Machine-learning estimates, not calculations

Compound  Method  Remark  Ideal work of separation [J/m^2]
P21/m ZrTe3(10-1) on Fd-3m LaNi2(100)  surrogate r2SCAN+rVV10  -  2.4
CsCl-type TbMg (100)/cubic Si (110) interface  surrogate r2SCAN+rVV10  this method failed a lab check: work of separation  3.1
tetragonal AuI (001)/monoclinic Ga4GeO8 (001) interface  surrogate r2SCAN+rVV10  -  0.3
P-3m1 Ni2In3(10-10) on Fm-3m Co(100)  surrogate r2SCAN+rVV10  -  2.9
rhombohedral SrSn2As2 (0001)/cubic TmAu (100) interface  surrogate r2SCAN+rVV10  -  1.7
tetragonal TiAl (001)/trigonal Zr5Te6 (10-11) interface  surrogate r2SCAN+rVV10  -  2.2
rhombohedral LaAlO3 (01-12)/orthorhombic Rh2O3 (100) interface  surrogate r2SCAN+rVV10  -  2
tetragonal CoPt (001)/L12 ScRh3 (110) interface  surrogate r2SCAN+rVV10  -  4.5
P63/mmc TaS2(0001) on P-3m1 BaMg2Sb2(10-11)  surrogate r2SCAN+rVV10  this method failed a lab check: work of separation  0.8
tetragonal ZnGeAs2 (101)/tetragonal Sr2ZnN2 (110) interface  surrogate r2SCAN+rVV10  -  0.9
P31c Ge3N4(10-10) on Pnma LaRhO3(001)  surrogate r2SCAN+rVV10  -  2.2
tetragonal TaRu (110)/trirutile ZnSb2O6 (100) interface  surrogate r2SCAN+rVV10  this method failed a lab check: work of separation  4
cubic V3Sb (100)/monoclinic NbAs2 (10-1) interface  surrogate r2SCAN+rVV10  -  2.7
F-43m TiNiSn(110) on R-3 Ba2BiSbO6(01-12)  surrogate r2SCAN+rVV10  -  1.4
hexagonal LaZn5 (11-21)/cubic Laves phase MgCu2 (100) interface  surrogate r2SCAN+rVV10  -  2.8
tetragonal Co2B (101)/orthorhombic SrHfO3 (001) interface  surrogate r2SCAN+rVV10  this method failed a lab check: work of separation  1.7